1. glassy Se42Te30Sb16Sn12: ML-r2SCAN+D3 (remark: a learned potential made the glass) ΔEf -0.1 eV atom⁻¹
2. glassy Si0.55Al0.45O0.94N0.55: ML-DFT (r2SCAN) (remark: a learned potential made the glass) ΔEf -2.2 eV atom⁻¹
3. amorphous Si20Ge8Se72: ML-r2SCAN+D3 (remark: a learned potential made the glass) ΔEf -0.3 eV atom⁻¹
4. glassy Ta2O5–SiO2–Sc2O3–Al2O3 (44 mol% Ta2O5, 40 mol% SiO2, 8.8 mol% Sc2O3, 7.2 mol% Al2O3): ML-DFT (r2SCAN) (remark: a learned potential made the glass) ΔEf -3.0 eV atom⁻¹
5. glassy Si0.63Al0.37O0.98N0.55: ML-DFT (r2SCAN) (remark: a learned potential made the glass) ΔEf -2.2 eV atom⁻¹
6. glassy Se65Te24Sb11: ML-r2SCAN+D3 (remark: a learned potential made the glass) ΔEf 0.0 eV atom⁻¹
7. glassy S55Ge29Sb16: ML-r2SCAN+D3 (remark: a learned potential made the glass) ΔEf -0.2 eV atom⁻¹
8. amorphous Sb14As10Se76: ML-r2SCAN+D3 (remark: a learned potential made the glass) ΔEf 0.0 eV atom⁻¹